Q: What does ML-r2SCAN+rVV10 give for Ba2CaSnSe4 (P2/m)?
A: The shear modulus G is 25.6 GPa.

Task: estimate the ML-DFT (r2SCAN) result for VP/ZnSe(110).
Answer: interfacial energy σ 1.47 J m⁻²

Task: estimate the ML-r2SCAN+rVV10 with HSE06 band edges result for a substitutional Se impurity at the S site in Zn2P2S6 (C2/m, No. 12) (in the growth regime where the defect forms most readily) (remark: further charges may be stable).
Answer: ΔHf (EF = E_VBM + Eg/2) 0.05 eV

Q: What does ML-DFT (r2SCAN) give for KErP2O7 (Pm, No. 6)?
A: The average electron effective mass is 0.54 m_0.

Task: estimate the ML-r2SCAN+rVV10 result for NiAs(10-10) deposited on RbDyS2(11-20) (remark: this method failed a lab check).
Answer: work of separation W_sep 0.62 J m⁻²

Q: What does ML-r2SCAN with HSE06 band edges give for a substitutional Sb impurity at the Si site in Cu2MgSiSe3S (Cm, No. 8) (remark: further charges may be stable)?
A: The (1+/0) thermodynamic transition level above the valence band edge is 0.98 eV.

Task: estimate the ML-DFT (r2SCAN) result for Y2(SeO4)3 (Pbcn, No. 60).
Answer: mh 14.1 m_0

Task: estimate the ML-r2SCAN+rVV10 with HSE06 band edges result for F-43m CdS(110) on Cmce Bi2TeO6(010).
Answer: VBM of the film relative to the substrate 1.05 eV

Q: What does ML-r2SCAN+rVV10 give for a neutral Te monovacancy in ZrSiTe4 (Cmc2_1, No. 36) (Te-rich)?
A: The formation enthalpy is 1.58 eV.

Task: estimate the ML-DFT (r2SCAN) result for YMgAlNi (C2, No. 5).
Answer: shear modulus G 39.4 GPa

Q: What does ML-r2SCAN+rVV10 give for V2TeO2 (I4/mmm, No. 139)?
A: The E_form is -1.77 eV/atom.

Q: What does ML-DFT (r2SCAN) give for the (110) facet of BaF2 (P4_2/mnm, No. 136) (from the bulk band edges)?
A: The VBM depth below vacuum is 7.39 eV.

Q: What does ML-DFT (r2SCAN) give for Al and Sn on each other's sites in La5Al5Sn (P-6m2, No. 187) (charge: 0)?
A: The energy cost of swapping two nearby atoms is 0.56 eV.

Q: What does ML-DFT (r2SCAN) give for Co3Al2B2 (P4_332, No. 212)?
A: The resistivity ρ at 300 K is 55 μΩ-cm.

Q: What does ML-DFT (r2SCAN) give for (Be,W)Ox-inserted amorphous SiO2/HfO2 (inserted cations: 50% Be, 50% W) (remark: a learned potential made the glass; this method failed a lab check; the HfO2 is largely crystalline)?
A: The ΔVth is 0.010 V.

Q: What does ML-HSE06+SOC give for the interface of InP with In0.75Al0.25As0.5625Sb0.4375 on Al0.125Ga0.875Sb(001) (remark: this method failed a lab check)?
A: The CBM of the second layer relative to the first layer is 0.09 eV.